Machine-learning estimates, not calculations

crystal; system; functional; remark; result
polar orthorhombic HfO2; La substituting for Hf immediately neighbouring a vacancy on the Hf sublattice; ML-predicted HSE06; shallow levels aren't counted; (-3/-5) level measured from the valence band maximum 2.27 eV
diamond cubic Si; Pt occupying one Si site with Au occupying one Si site as its nearest neighbour; ML-predicted HSE06; -; pair binding energy (Au_Si(-1) + Pt_Si(-1) → Au_Si–Pt_Si(-2)) 1.39 eV